# Neural-network predictions for materials that may not exist (not first-principles results)

1. AlPd4Sc2Si4 in Immm, #71: ML-r2SCAN elastic stiffness constant C44 71.0 GPa
2. SrZn3(CO3)4 in P21: ML-r2SCAN elastic stiffness constant C44 29.9 GPa
3. NbRh6Zn in P-6m2, #187: ML-r2SCAN elastic stiffness constant C44 83.3 GPa
4. Ba3Eu4H24NaRh4 in P2/m, #10: ML-r2SCAN elastic stiffness constant C44 25.1 GPa
5. AgAu4Pd5 in P4/mmm, #123: ML-r2SCAN elastic stiffness constant C44 68.5 GPa
6. LaMnCo2 in R-3m: ML-r2SCAN elastic stiffness constant C44 15.2 GPa
7. AuIn4IrSr2 in Amm2, #38: ML-r2SCAN elastic stiffness constant C44 24.3 GPa
8. CuMnY6 in I4/mmm, #139: ML-r2SCAN elastic stiffness constant C44 35.3 GPa